formula, functional, density (d) [g/cc]
Al30Ge26Te31S13 glass, an ML model of a learned potential, 4.27